ML-r²SCAN and r²SCAN+rVV10 gives SnV2O6 (C2/m) a high-frequency dielectric constant ε∞ of 6.71. ML-r²SCAN+rVV10 with HSE06 band edges predicts that Fm-3m NiO(100) on Fm-3m Cs2PtCl6(110) has a band offset VBM(NiO) − VBM(Cs2PtCl6) of 1.62 eV. ML-r²SCAN+U+rVV10 predicts that Fe(CF3TeO3)2·6H2O (P-1) has a heat of formation of -1.40 eV per atom. ML-r²SCAN gives Co0.55Ta0.23B0.22 glass (remark: a learned potential made the glass; the modulus is about 15% above a fully relaxed glass's) a modulus of elasticity in tension of 205 GPa. ML-r²SCAN gives La17Y3HfMg12Rh2 (R-3m) a bulk modulus of 35.8 GPa. ML-r²SCAN gives NdRh3N (Pm-3m) a G of 67 GPa. ML-HSE06 predicts that amorphous As14Ge13Si7S56Se10 (remark: a learned potential made the glass) has an estimated band gap (tail states excluded) of 2.95 eV. ML-r²SCAN with HSE06's shift gives amorphous Se0.7Si0.22Te0.08 (remark: a learned potential made the glass; this method failed a lab check) an estimated Tauc gap of 1.61 eV. ML-r²SCAN predicts that a (100)-oriented BaCu(SeO3)2 surface (C2/c) (from the bulk band edges) has an ionization energy of 5.88 eV. ML-DD-RSH-CAM gives K on Ba's site in BaZnAsF (P4/nmm) (remark: further charges may be stable) a charge-state transition level (-/0) referenced to the VBM of 0.03 eV. ML-r²SCAN+rVV10 with HSE06 band edges gives a Fm-3m NdTe(100) contact to P-4m2 AlInAs2(100) [zincblende (110)] (remark: this method failed a lab check; 4f levels left out) an electron barrier height of 0.56 eV. ML-r²SCAN+rVV10 gives PbAl2Cl8 (C2/c) a G of 5.5 GPa. ML-r²SCAN predicts that Sc3InB4 (Pmmm) has a heat of formation of -0.74 eV per atom. an ML model of a dielectric-dependent hybrid + spin-orbit coupling predicts that the junction between PbZrO3 and NaSbO3, strained to PrScO3 (001) (remark: this method failed a lab check) has a band offset CBM(NaSbO3) − CBM(PbZrO3) of -2.01 eV. ML-GW (G₀W₀@r²SCAN) gives Y2ScF9 (P-1) an estimated energy band gap of 11.26 eV. ML-r²SCAN predicts that K2UBi3B7TeO19 (P-1) has an estimated energy band gap of 0.95 eV. ML-r²SCAN with HSE06 band edges predicts that the interface between WB2 and Si(100), with O segregated at the interface (remark: this method failed a lab check) has an electron barrier height of 0.53 eV. ML-r²SCAN with HSE06's shift predicts that amorphous boron aluminum oxynitride (Al/(B+Al) = 0.44, N/(N+O) = 0.5) (remark: a learned potential made the glass; this method failed a lab check) has an estimated Tauc gap of 4.87 eV. an ML model of a learned potential gives amorphous As0.54Se0.37Ge0.09 a density (d) of 4.33 g/cm³. an ML model of a dielectric-dependent hybrid + spin-orbit coupling gives BaSnO3/BaZr0.25Sn0.75O3 on BaSn0.5Ge0.5O3(001) (remark: this method failed a lab check) a band offset VBM(BaSnO3) − VBM(BaZr0.25Sn0.75O3) of -0.05 eV. ML-r²SCAN+rVV10 predicts that SnMoSe5 (Pca21) (remark: without LO-TO splitting) has a maximum zone-center phonon frequency (no LO-TO splitting) of 310 cm^-1. ML-r²SCAN predicts that PdBe5 (F-43m) has a bare plasma frequency ωpl of 3.16 eV. an ML model of a learned potential gives amorphous silicon strontium oxynitride (Sr/(Si+Sr) = 0.08, N/(N+O) = 0.12) a density (d) of 2.52 g/cm³. ML-r²SCAN predicts that Ta8TeS (Cm) has an estimated energy band gap of 0.00 eV. ML-r²SCAN+rVV10 predicts that MgSi2P2Cl2 (R-3m) (remark: without LO-TO splitting) has a maximum zone-center phonon frequency (no LO-TO splitting) of 544 cm^-1. ML-HSE06 predicts that Li3GaSiO5 (Pna21) has a high-frequency dielectric constant ε∞ of 2.69. ML-r²SCAN gives Ba2GaGeSi2 (Fmmm) a bare plasma frequency ωpl of 3.40 eV. ML-HSE06 on a learned potential's paths gives Ba migration by the interstitial mechanism in Ba2InMoO6 (R-3m) (charge: 2, path: the easiest) a migration barrier of 0.57 eV. ML-r²SCAN+rVV10 with HSE06 band edges predicts that Fm-3m GeTe(111)/Pmn21 Ag3PS4(110) has a band offset VBM(GeTe) − VBM(Ag3PS4) of 1.34 eV. ML-r²SCAN gives CaMg3Al2H14 (P31m) an electron effective mass m* of 0.67 m₀. ML-r²SCAN+rVV10 gives amorphous Ta0.72Si0.11Ti0.1Ga0.07O2.33 (remark: a learned potential made the glass) a modulus of elasticity in tension of 88 GPa. ML-r²SCAN predicts that Ca2ScV3O11 (P21/c) has an estimated energy band gap of 3.48 eV.